According to ML-r2SCAN+rVV10, rhombohedral NaTmS2(10-14)/tetragonal CuInSe2(101) has a closest atomic contact across the interface of 2.40 Å.
According to ML-r2SCAN+rVV10, bct In(110)/tetragonal AgGaS2(101) has a closest atomic contact across the interface of 2.62 Å.
According to ML-r2SCAN+rVV10, B35 CoSn(10-10)/cubic BeS(110) has a closest atomic contact across the interface of 2.19 Å.
According to ML-r2SCAN+rVV10, rhombohedral PtTe(0001)/body-centered cubic Mo(110) has a closest atomic contact across the interface of 2.71 Å.
At the ML-r2SCAN+rVV10 level, tetragonal SnO2(101)/trigonal Se(10-10) shows a closest atomic contact across the interface of 2.34 Å.
According to ML-r2SCAN+rVV10, cubic Xe(111)/tetragonal PbTiO3(210) has a closest atomic contact across the interface of 3.38 Å.
According to ML-r2SCAN+rVV10, Fm-3m Au(111) on P-3m1 SnS2(0001) has a closest atomic contact across the interface of 2.62 Å.
According to ML-r2SCAN+rVV10, cubic LaMg2(100)/hexagonal PtSn(10-10) has a closest atomic contact across the interface of 2.68 Å.